Estimated by a model fitted to DFT

WC(11-20) [P-6m2] on top of CrB(010) [Cmcm]
functional: ML-estimated r2SCAN+rVV10
work of separation: 5.9 J/m²

P21/m Ir4Si5(100) on R-3m BaTiF6(11-20)
functional: ML-estimated r2SCAN+rVV10
remark: this method failed a lab check: work of separation
work of separation: 0.5 J/m²

RuAl(100) [Pm-3m] on top of MnF2(100) [P4_2/mnm]
functional: ML-estimated r2SCAN+rVV10
remark: this method failed a lab check: work of separation
work of separation: 1.4 J/m²

Cmcm Gd3NbO7(010) on Fm-3m YN(100)
functional: ML-estimated r2SCAN+rVV10
work of separation: 0.9 J/m²

MoN(10-10) [P6_3mc] on top of TiAl(110) [P4/mmm]
functional: ML-estimated r2SCAN+rVV10
work of separation: 4 J/m²

TbHg(111) [Pm-3m] on top of LaSn3(111) [Pm-3m]
functional: ML-estimated r2SCAN+rVV10
work of separation: 1.8 J/m²

Zr2InN(0001) [P6_3/mmc] on top of AuSn(10-10) [P6_3/mmc]
functional: ML-estimated r2SCAN+rVV10
work of separation: 3 J/m²

YPt3(110) [Pm-3m] on top of PtCoO2(01-12) [R-3m]
functional: ML-estimated r2SCAN+rVV10
work of separation: 2.5 J/m²

Os(0001)/M′-fergusonite-type YTaO4(010) stack
functional: ML-estimated r2SCAN+rVV10
remark: this method failed a lab check: a work of adhesion's change between two substrates
work of separation: 0.9 J/m²

Fm-3m LaH2(110) on Pnnm RuSb2(010)
functional: ML-estimated r2SCAN+rVV10
remark: this method failed a lab check: work of separation
work of separation: 1.4 J/m²

YSi2(11-20) [P6/mmm] on top of Ru2Si(100) [Pnma]
functional: ML-estimated r2SCAN+rVV10
work of separation: 4.7 J/m²

RbTbS2(0001) [R-3m] on top of LaNbO4(22-1) [C2/c]
functional: ML-estimated r2SCAN+rVV10
work of separation: 0.3 J/m²

LiPd(10-11) [P-6m2] on top of Ag2GeO3(001) [P2_12_12_1]
functional: ML-estimated r2SCAN+rVV10
remark: this method failed a lab check: work of separation
work of separation: 2.6 J/m²

Cu3Sn(001) [Pmmn] on top of NdPt2(100) [Fd-3m]
functional: ML-estimated r2SCAN+rVV10
work of separation: 2.6 J/m²

Pm-3n V3Sb(110) on P63/mmc Zr(10-10)
functional: ML-estimated r2SCAN+rVV10
work of separation: 4.4 J/m²

CoSi2(110) [Fm-3m] on top of Lu(10-10) [P6_3/mmc]
functional: ML-estimated r2SCAN+rVV10
work of separation: 3.7 J/m²